Estimates for ideal, clean interfaces

Immm RbO(011) on Cmcm CaPtO3(001); estimated r2SCAN+rVV10; interface separation energy: 0.8 J/m2
Pnnm FeAs2(010) on P4/mmm K2PtCl4(001); estimated r2SCAN+rVV10; interface separation energy: 0.1 J/m2
CrB-type TaB(010) on a kagome CoSn(10-10) substrate; estimated r2SCAN+rVV10; interface separation energy: 4.2 J/m2